Estimates for ideal, clean interfaces

Rb2Te(110) (Fm-3m) on a CsGeI3(11-20) (R3m) substrate; ML-predicted r2SCAN+rVV10; interfacial work of separation: 0.52 J/m2
C(110) (Fd-3m) on a SiO2(110) (I-42d) substrate; ML-predicted r2SCAN+rVV10; interfacial work of separation: 2.17 J/m2
Ir(111) (Fm-3m) on a Cu(110) (Fm-3m) substrate; ML-predicted r2SCAN+rVV10; interfacial work of separation: 3.87 J/m2
HfO2(100) (P4_2/nmc) on a Gd2Sn2O7(110) (Fd-3m) substrate; ML-predicted r2SCAN+rVV10; interfacial work of separation: 1.96 J/m2